Predictions of a model fitted to DFT for real and hypothetical materials

compound, symmetry, system, theory, remark, result
TaNbSe₄, "C2/m, #12", -, ML-DFT-HSE06, -, predicted band gap 0.00 eV
Sb6O13, P21/m, O vacancy, ML-DD-RSH-CAM, further charges may be stable, transition level above valence band (+1/0) 1.92 eV
amorphous Te66Al34 oxynitride with 39% N, -, -, an ML model of a learned potential, -, density 4.40 g/cm³
ZnTe/Zn0.3125Mg0.6875S0.5Se0.5 on ZnSe(001), -, -, ML-HSE06 with spin–orbit coupling, this method failed a lab check, hole barrier from the first layer into the second 2.07 eV
TlAg3O2, P-3m1, -, ML-DFT-r2SCAN, -, electronic permittivity by r2SCAN 7.73
non-crystalline Fe₈₃Nb₅B₁₂ (at.%), -, -, ML-DFT-r2SCAN, a learned potential made the glass, formation energy 0.08 eV/atom
"Co on top of Si(111), with interfacial Sc", -, -, ML-DFT-r2SCAN, -, interface energy 0.04 J/m²
CaZnMnN2, P3m1, N vacancy, ML-DD-RSH-CAM, further charges may be stable, transition level above valence band (+1/0) 1.71 eV
GdB₂ on top of Ge(111), -, -, ML-r2SCAN with HSE06 band edges, this method failed a lab check; 4f levels left out, electron barrier 0.46 eV
amorphous Fe45Ti21Si21Y13 oxide, -, -, ML-DFT-r2SCAN, a learned potential made the glass, static dielectric constant 14.2
"WO₃–SnO₂–Ga₂O₃–Nb₂O₅ glass (41.3 mol% WO₃, 29.7 mol% SnO₂, 14.8 mol% Ga₂O₃, 14.2 mol% Nb₂O₅)", -, -, ML-r2SCAN+rVV10, a learned potential made the glass, density 5.37 g/cm³
Bi₂TeSe₅, "Cmcm, #63", -, ML-r2SCAN+rVV10, -, plasma frequency 0.98 eV